Rough figures, taken from calculations and perturbed at random

Formula	Symmetry	System	Functional	Remark	Result
TiO2	I41/amd	Be_i with charge +2, anatase	approximate HSE06	-	kinetic barrier to long-range diffusion (in all three dimensions) 1.7 eV
4H-CSi	P63mc	vanadium dopant on a Si site next to a Ga dopant on a Si site	approximate HSE06	-	binding energy (positive if they attract) (Ga_Si(-1) + vanadium_Si(+1) → Ga_Si–vanadium_Si(0)) 0.73 eV
sinoite (Si2N2O)	-	Si vacancy beside the N vacancy	approximate HSE06	v_N–v_Si can rearrange into a lower defect	transition level for +2/+1 relative to the VBM 0.46 eV
silicon	-	Pt_Si-Li_i complex	approximate HSE06	-	0/-1 thermodynamic level (from VBM) 0.47 eV
HfZrO4	Pc	complex of substitutional La on the Hf site and the F-on-O substitution at nearest-neighbour separation, an ordered alloy	approximate HSE06	-	fixed-charge binding energy for F_O(+1) + La_Hf(-1) → F_O–La_Hf(0) -0.22 eV
monoclinic HfO2	-	substitutional tungsten on the hafnium sublattice paired with a missing oxygen atom	approximate HSE06	-	ε(0/-1) referenced to the valence band edge 4.74 eV
α-quartz SiO2	-	C_O-F_i complex	approximate HSE06	C_O–F_i can rearrange into a lower defect; F_i can rearrange into a lower defect	Fermi-level-dependent binding energy at mid-gap 1.92 eV
SnO	P4/nmm	Si interstitial [+2], tetragonal	approximate HSE06	r2SCAN's barrier changed by +0.76 eV from the smaller supercell to the larger, so it may not be converged in the cell's size; The r2SCAN search in 216 sites also met a path whose top is at only about 1.3 eV	hopping barrier for long-range diffusion (within the (0 0 1) plane) 2.04 eV
La2O3	P-3m1	Ar migration by the interstitial mechanism, hexagonal, charge 0	approximate r2SCAN	-	energy barrier for diffusion (excluding formation) (within the (0 0 1) plane) 0.54 eV
β-Ga2O3	C2/m	substitutional N on the O site and Zn substituting for Ga on neighbouring sites	approximate HSE06	the host may rearrange around N_O–Zn_Ga(+4)	binding energy of the complex formed via N_O(+4) + Zn_Ga(0) → N_O–Zn_Ga(+4) 1.53 eV
β-Si3N4	-	one B atom in place of a host Si atom next to Ge at a site normally held by Si	approximate HSE06	-	association energy for B_Si(-1) + Ge_Si(0) → B_Si–Ge_Si(-1) 0.01 eV
AlN	P63mc	interstitially diffusing Zr, q = +4, wurtzite	approximate HSE06	In r2SCAN a form with the displaced host atom further from the guest, or the host further rearranged, lies up to 0.6 eV below the lowest compact form	activation energy for migration (within the (0 0 1) plane) 1.74 eV
hafnon, HfSiO4	-	interstitial N atoms, q = +3	approximate r2SCAN	-	rate-limiting migration barrier (in all three dimensions) 2.56 eV
ZnTe	-	Al(i)(+3), zinc-blende	approximate r2SCAN	In r2SCAN a form with the displaced host atom further from the guest, or the host further rearranged, lies up to 0.5 eV below the lowest compact form	kinetic barrier to long-range diffusion (in all three dimensions) 0.65 eV
bixbyite Sc2O3	-	+3 state of Cr interstitial, unpaired electrons: 3	approximate r2SCAN	r2SCAN's barrier changed by -0.40 eV from the smaller supercell to the larger, so it may not be converged in the cell's size	migration barrier (in all three dimensions) 2.04 eV
cubic diamond (C)	-	nearest-neighbour configuration of the Sn-on-C substitution and the Si-on-C substitution	approximate HSE06	Si_C–Sn_C(-2) may not be converged	transition level above valence band (0/-2) 4.58 eV
zinc-blende BN	-	O atom occupying a N site paired with a V_B vacancy	approximate HSE06	-	binding energy for all-neutral constituents 6.26 eV
zircon, ZrSiO4	-	complex of P in place of one Si atom and Y in place of one Zr atom	approximate HSE06	-	reaction energy gain for P_Si(+1) + Y_Zr(-1) → P_Si–Y_Zr(0) 0.53 eV
zinc-blende GaAs	F-43m	substitutional Ga on the As sublattice paired with O on the As site	approximate HSE06	-	energy lowering upon pairing, Ga_As(-1) + O_As(+1) → Ga_As–O_As(0) 0.4 eV
rock-salt MgO	-	V_Mg-V_O pair	approximate HSE06	-	0/-1 level relative to the VBM 4.37 eV
crystalline InGaZnO4, with Ga and Zn ordered in rows	-	Sn atom occupying an In site next to the Zn vacancy	approximate HSE06	the host may rearrange around Sn_In–v_Zn(+1); Sn_In–v_Zn can rearrange into a lower defect; the host may rearrange around v_Zn(0)	energy released by the reaction Sn_In(+1) + v_Zn(0) → Sn_In–v_Zn(+1) -0.03 eV
TaN	P-6m2	vacancy-mediated Ge diffusion, WC-type, on Ta's site, paired with a vacancy of Ta	approximate r2SCAN	-	migration barrier (within the (0 0 1) plane) 2.75 eV
cubic aluminium arsenide (AlAs)	F-43m	vanadium hopping between interstitial positions, zinc-blende, q = 0, unpaired electrons: 5	approximate r²SCAN	-	migration barrier for 3D percolation 0.8 eV
hexagonal GaN	-	nearest-neighbor pair of a N_i interstitial and Ge replacing a Ga atom	approximate HSE06	-	binding energy in the neutral charge state 1.5 eV